# Properties predicted by machine learning for known or invented materials

Calculations on Mo$_{2}$AlPO$_{4}$ (P6$_{3}$) with ML-r²SCAN yield a polaron mass for electrons of 1.67 m_0.
Calculations on Ga$_{2}$Te$_{2}$S (Imm2) with ML-r2SCAN+rVV10 and r2SCAN yield a polaron mass for electrons of 0.315 m_0.
Calculations on SnNa$_{8}$O$_{6}$ (R$\bar{3}$) with ML-r²SCAN yield a polaron mass for electrons of 0.55 m_0.
Calculations on Na6MoN4 (P42mc) with ML-r²SCAN yield a polaron mass for electrons of 1.11 m_0.
With ML-r²SCAN, we obtain for CaLa$_{2}$O$_{4}$ (Cmce) a polaron mass for electrons of 2.15 m_0.
With ML-r2SCAN+rVV10 and r2SCAN, we obtain for Ga4Se3Te (P63mc) a polaron mass for electrons of 0.212 m_0.
With ML-r²SCAN, we obtain for BeCaSi$_{2}$As$_{4}$ (I$\bar{4}$) a polaron mass for electrons of 0.48 m_0.
With ML-r²SCAN, we obtain for BeZn$_{3}$Te$_{4}$ (I$\bar{4}$2m) a polaron mass for electrons of 0.271 m_0.
Calculations on BaV2O6 (C2/m) with ML-r²SCAN yield a polaron mass for electrons of 14.0 m_0.
With ML-r²SCAN, we obtain for TlLaO$_{3}$ (Ibca) a polaron mass for electrons of 0.59 m_0.
With ML-r²SCAN, we obtain for Sr$_{2}$MgSi$_{2}$Sn$_{9}$O$_{22}$ (P$\bar{4}$2$_{1}$m) a polaron mass for electrons of 1.22 m_0.
Calculations on LaBaPSe (R3m) with ML-r2SCAN+rVV10 and r2SCAN yield a polaron mass for electrons of 0.45 m_0.
With ML-r2SCAN+rVV10 and r2SCAN, we obtain for O$_{3}$CuGeSe$_{7}$ (P6$_{3}$) a polaron mass for electrons of 2.06 m_0.
Calculations on GeInAlSe4 (I-4) with ML-r2SCAN+rVV10 and r2SCAN yield a polaron mass for electrons of 0.79 m_0.
Calculations on K$_{2}$BaP$_{4}$O$_{12}$ (P4/nbm) with ML-r²SCAN yield a polaron mass for electrons of 1.12 m_0.
With ML-r²SCAN, we obtain for HoNaSe$_{2}$ (R$\bar{3}$m) a polaron mass for electrons of 0.68 m_0.
Calculations on IrGeS$_{3}$ (C2/m) with ML-r2SCAN+rVV10 and r2SCAN yield a polaron mass for electrons of 0.58 m_0.
With ML-r²SCAN, we obtain for Ag$_{3}$Nb$_{3}$O$_{12}$B$_{2}$ (P31m) a polaron mass for electrons of 2.01 m_0.
With ML-r²SCAN, we obtain for Mg$_{7}$Tb$_{2}$Na$_{2}$S$_{14}$ (Pnnm) a polaron mass for electrons of 1.37 m_0.
Calculations on HoLiS$_{2}$ (R$\bar{3}$m) with ML-r²SCAN yield a polaron mass for electrons of 0.67 m_0.
Calculations on RbSeH (P2$_{1}$/m) with ML-r2SCAN+rVV10 and r2SCAN yield a polaron mass for electrons of 0.59 m_0.
With ML-r²SCAN, we obtain for Zn$_{2}$BaSe$_{3}$ (Aem2) a polaron mass for electrons of 0.356 m_0.
Calculations on ordered InTe$_{0.75}$S$_{0.25}$ (P6$_{3}$mc) with ML-r2SCAN+rVV10 and r2SCAN yield a polaron mass for electrons of 0.170 m_0.
With ML-r2SCAN+rVV10 and r2SCAN, we obtain for SnSr$_{3}$BaAs$_{4}$ (P4$_{2}$/nmc) a polaron mass for electrons of 0.51 m_0.
Calculations on Nd$_{3}$Ca$_{2}$Sb$_{3}$O$_{14}$ (R$\bar{3}$m) with ML-r²SCAN yield a polaron mass for electrons of 0.63 m_0.
With ML-r²SCAN, we obtain for Ag$_{5}$YSr$_{2}$S$_{6}$ (C2/m) a polaron mass for electrons of 0.54 m_0.
Calculations on ZrWMoO8 (P3m1) with ML-r2SCAN+rVV10 and r2SCAN yield a polaron mass for electrons of 2.45 m_0.
Calculations on AlY$_{7}$O$_{12}$ (C2/c) with ML-r²SCAN yield a polaron mass for electrons of 0.84 m_0.
Calculations on Ca$_{3}$Sr$_{16}$Te$_{3}$S$_{12}$O$_{18}$ (I4$_{1}$/a) with ML-r²SCAN yield a polaron mass for electrons of 1.99 m_0.
With ML-r2SCAN+rVV10 and r2SCAN, we obtain for Mo$_{2}$WSe$_{2}$O$_{4}$ (P3m1) a polaron mass for electrons of 0.80 m_0.
Calculations on LiLaO$_{2}$ (P2$_{1}$/m) with ML-r2SCAN+rVV10 and r2SCAN yield a polaron mass for electrons of 3.41 m_0.
Calculations on Zn2TeO3 (P21/c) with ML-r²SCAN yield a polaron mass for electrons of 1.75 m_0.